Predictions of a model fitted to DFT for materials that may not exist.

compound & theory & remark & work of separation [J m-2] \\
\hline
film of KMnF$_3$(100) on BeSe(110) & ML-r²SCAN+rVV10 & this method failed a lab check & 0.67 \\
film of V$_2$AlC(0001) on BAs(111)A, fit 2 & ML-r²SCAN+rVV10 & this method failed a lab check & 3.98 \\
film of InF$_3$(0001) on AlInN$_2$(010) [wurtzite (10-10)] & ML-r²SCAN+rVV10 & this method failed a lab check & 1.58 \\
film of LaMg(100) on BaMg$_2$Sb$_2$(0001) & ML-r²SCAN+rVV10 & this method failed a lab check & 1.40 \\
I4/mmm HfH2(101) on R-3m Sr3P2O8(0001) & ML-r²SCAN+rVV10 & this method failed a lab check & 0.49 \\
film of In(101) on Ba$_2$ZrO$_4$(001) & ML-r²SCAN+rVV10 & this method failed a lab check & 0.68 \\
film of SnSe(010) (Cmcm) on SrSe(100) & ML-r²SCAN+rVV10 & this method failed a lab check & 0.46 \\
Fm-3m NaBr(100) on P-4m2 CdZnTe2(100) [zincblende (110)] & ML-r²SCAN+rVV10 & this method failed a lab check & 0.19 \\
Pnma PtSi(100) on P63/mmc MoTe2(0001), fit 2 & ML-r²SCAN+rVV10 & this method failed a lab check & 0.79 \\
film of Al(100) on SiB$_3$(100) & ML-r²SCAN+rVV10 & this method failed a lab check & 2.81 \\
film of SrZnF$_4$(001) on MnBi(10-10) & ML-r²SCAN+rVV10 & this method failed a lab check & 0.49 \\
I41md NbP(101) on R-3m RbDyO2(10-14), fit 2 & ML-r²SCAN+rVV10 & this method failed a lab check & 1.14 \\